A fitted model's guesses for materials that may not exist (not simulated directly):

ScNi9In2 (space group Pbca) | ML-r²SCAN | Young's modulus of elasticity 190 GPa
Cu1 Rh2 (space group P-3m1, trigonal) | ML-r²SCAN | Young's modulus of elasticity 286 GPa
Cu2 Mg1 Si1 Te4 (space group R-3m, rhombohedral) | ML-r2SCAN+rVV10 | Young's modulus of elasticity 64 GPa
Hf8 N1 O3 (space group C2/m, monoclinic) | ML-r²SCAN | Young's modulus of elasticity 291 GPa